Estimates, from a fitted model

For each compound: ML-estimated thermal conductivity [W/(cm K)]; ML-estimated mean atomic volume [Å³]; ML-estimated Debye temperature [kelvin]
Ba4ErB3O10 0.0157, 15.0, 336
InCl3 0.0169, 27, 166
Cu3NbS0.73Se3.27 0.0249, 22, 250
BeHg4S5 0.0083, 22, 193
FeCoSb 0.182, 15.7, 333
Cu0.01Bi2O0.15Se0.85S2 0.0070, 26, 180
NiSbTe 0.245, 21, 256
KCaF3 0.0444, 16.8, 419